Values estimated by a neural network for known or invented materials (not simulated directly):

* monoclinic LaGa10Ag3Sb6Te8 (C2), at 300 K: ML-r²SCAN+rVV10 lattice thermal conductivity κ_pure of isotopically pure material 1.53 W m⁻¹ K⁻¹
* Sb(0001) on PbO(001) (litharge structure): ML-r²SCAN+rVV10 (remark: this method failed a lab check) interface separation energy 0.27 J m-2
* a-Ta0.42Zr0.27Al0.21Sn0.1O2.105: ML-r²SCAN+rVV10 (remark: a learned potential made the glass) mass density ρ_m 6.38 g/cc
* orthorhombic copper lanthanum aluminum silicide (CuLaAlSi) (Amm2): ML-GGA-PBEsol E_f -0.51 eV/atom